Approximate values from a learned model for materials that may not exist (not first-principles results)

[ML-r²SCAN, from the Fermi surface] Ba2NiPt4Ge3 (space group P-4m2): direction-averaged plasma frequency = 3.6 eV
[ML-r2SCAN meta-GGA] orthorhombic HfPt2Zn (space group Pmmn): plasma energy ħω_p = 4.8 eV
[ML-r2SCAN meta-GGA] orthorhombic Hf5Zn3 (space group Fmmm): plasma energy ħω_p = 2.8 eV
[ML-r²SCAN, from the Fermi surface] ScCd4Te8 (space group C2/m): direction-averaged plasma frequency = 2.1 eV
[ML-r²SCAN+rVV10] monoclinic NbAsSe5 (space group P21/m): plasma energy ħω_p = 1.8 eV
[ML-r2SCAN meta-GGA] tetragonal ScGa2SiBe2 (space group P42/mmc): ħω_p (r²SCAN) = 5.7 eV
[ML-r2SCAN meta-GGA] orthorhombic LaSr5Pd2 (space group Immm): plasma energy ħω_p = 2.2 eV
[ML-r2SCAN meta-GGA] cubic Nb6RhSb (space group Pm-3): plasma energy ħω_p = 2.9 eV
[ML-r2SCAN meta-GGA] rhombohedral Lu3Ir8Cu (space group R-3m): plasma energy ħω_p = 3.1 eV
[ML-r2SCAN meta-GGA] monoclinic Sc3Pd2Al4 (space group C2/m): plasma energy ħω_p = 3.2 eV
[ML-r2SCAN meta-GGA] tetragonal Y4Ru3Si (space group P4/mmm): plasma energy ħω_p = 4.5 eV
[ML-r2SCAN meta-GGA] orthorhombic La6Fe2Au (space group Immm): plasma energy ħω_p = 1.8 eV
[ML-r2SCAN meta-GGA] tetragonal Fe3PtAl4 (space group P4/mmm): plasma energy ħω_p = 3.0 eV
[ML-r2SCAN meta-GGA] Ni2GaAlSi (space group P3m1): plasma energy ħω_p = 5.6 eV
[ML-r2SCAN meta-GGA] orthorhombic Hf8Fe3Cu2Ni5P6 (space group Pmm2): plasma energy ħω_p = 1.9 eV
[ML-r2SCAN meta-GGA] trigonal Ti10SiBi6 (space group P-31m): plasma energy ħω_p = 1.8 eV